Provenance: each value below was estimated by a machine-learned model emulating the named method, and none was calculated or measured. Some random noise has been added.

Estimated r2SCAN puts the work of separation after relaxation for Re(0001) on wolframite-type MgWO4(-111) with Cr at 8.2 atoms per nm² trapped beneath the film (remark: not checked against measurements) at about 1.77 J/m2.
We consider an extra N atom between lattice sites in the interfacial region of W/SiGe(001) (remark: an idealized interface), for which the estimated r2SCAN interfacial segregation energy (energy at the preferred interface site, taking the semiconductor interior as zero) is -1.9 eV.
Density functional theory with estimated r2SCAN puts the relaxed work of separation (cost per unit area of detaching the film, with the impurity on the more favourable face) for Cr(110) on sinoite-type Si2N2O(110) with 1.3e15 atoms/cm² of N between them (remark: not checked against measurements) at 1.2 J/m².
In the case of the Pd(111)-on-tugarinovite-type MoO2(-101) interface carrying H at an areal density of 6.2 nm^-2 (remark: not checked against measurements), the relaxed work of adhesion from estimated r2SCAN is about 0.4 J/m2.
System: an interstitial Sc atom at the interface of CaGe on Si(110) (remark: an idealized interface); functional: estimated r2SCAN; solute segregation energy (energy with the dopant at its preferred interface site less that with it in the semiconductor): -1.4 eV.
Based on estimated r2SCAN, the bulk-to-interface segregation energy for the C interstitial at the interface between ZrNi2Si2 and Si(001) (remark: an idealized interface) is estimated at -2.0 eV.
Density functional theory with estimated r2SCAN puts the segregation energy (dopant energy at the best interface site minus that inside the semiconductor) for one N atom in place of a host Ge atom where Rh meets Ge(110) (remark: an idealized interface) at -1.3 eV.
Using estimated HSE06, we find that the pairing energy (isolated neutral defects minus neutral pair, positive if bound) for the first-neighbour pair formed by Re occupying one Ga site and an interstitial Ru atom in In0.5Ga0.5As, with In and Ga in alternate (001) planes (the real alloy is mostly random) is about 1.2 eV.
Going by estimated HSE06, the neutral binding energy (referenced to the two isolated neutral defects, positive if pairing is favoured) for 3C-SiC containing one Se atom in place of a host C atom and a single La atom replacing Si as nearest neighbours should be 2.0 eV.
Method: estimated r2SCAN; property: segregation energy (final minus initial energy as the dopant leaves the semiconductor interior for the best interface site); structure: the S-on-Si substitution sitting between the YSi (CrB type) film and the SiGe(110) surface (remark: an idealized interface); value: -2.4 eV.
This section concerns the nearest-neighbour pair of one Hf atom in an interstitial position and interstitial H in wurtzite BeO, whose neutral-pair binding energy (positive when the pair is more stable than its separate neutral parts) in estimated HSE06 is 2.3 eV.
Modelling Ru at an interstitial site trapped by the In2V complex in germanium with estimated HSE06, one finds that the trapping energy (energy released when the neutral cluster binds one more neutral interstitial) is 2.2 eV.
Checked the estimated HSE06 complex binding energy (sum of the two neutral formation energies minus that of the neutral pair) for Ge (Fd-3m) with the Co_i defect sitting right next to substitutional Cl and got about 1.65 eV.
This section concerns the TiCr2/Si(111) interface with one S atom in an interstitial position (remark: an idealized interface), whose solute segregation energy (energy with the dopant at its preferred interface site less that with it in the semiconductor) in estimated r2SCAN is -1.4 eV.
